Machine-learning estimates, not calculations

estimated r²SCAN+rVV10 predicts that the cubic CoGa(110)/orthorhombic Ru4Si3(001) interface has a work of separation of 3.5 J/m². estimated r²SCAN+rVV10 gives RuAl(110) on top of CaTiO3(100) (remark: this method failed a lab check: a work of adhesion's change between two substrates) a work of separation of 1.5 J/m².